Estimates, from a fitted model

For each compound: ML-estimated band gap [electronvolts]; ML-estimated formation enthalpy [eV per atom]; ML-estimated Debye temperature [kelvins]
AgAsO2 (R-3m) 2.87 -1.0 233
CsV3CrTe2O15 1.96 -2.0 347
CaMgGaF7 9.76 -3.6 456
K2Ni3Te4 0.51 -0.53 156
Rb0.06K5.94CdTe4 2.52 -1.1 150
TlLiS2 2.16 -0.72 217
CsGe0.6BiP1.4Se6 1.52 -0.50 154
CsTb8.92Sb0.08Cd4Te18 1.17 -1.3 157
LuNb2NO5 2.52 -2.9 444
Ce2Rh2Br6O15 2.01 -1.0 236
CsPbI2.3Br0.7 1.96 -1.2 108
Zn0.4Mn0.6CO3 4.85 -1.8 518
WS0.5O1.5 1.65 -1.7 353
AlTlP2O8 3.92 -2.4 388
Rb4Mg3CaF12 10.77 -3.6 421
As1.7Ti0.3S3 1.59 -0.38 222
GdCuOSe 2.56 -2.2 266
Sn0.7Ge1.3O4 (Pbcn) 4.14 -2.0 636
YbSBr 2.66 -2.2 179
KCa0.5Ba1.5Br5 6.03 -2.4 158
Zn2Cu10P4O13 2.74 -1.4 315
Li2Ga2GeS1.8Se4.2 (Cc) 2.87 -0.9 250
Zr3Cu4Te2.8Se11.2 0.84 -0.74 211
BaCu2Ge0.2Sn0.8Se4 1.60 -0.8 219
Cd5Al1.9Ga0.1Se8 (F-43m) 2.29 -0.8 197
TmScSe3 1.41 -2.0 245
SrHf0.97Ti0.03O3 5.45 -3.7 481
LiBiSe2 0.21 -0.73 204
MgP0.48V0.52BiO5 2.90 -2.3 366
SrLi2GeO4 5.73 -2.5 492
Rb3Sb1.9Bi0.1Br9 2.42 -1.3 135
Ba2Se5Bi2 0.88 -1.2 188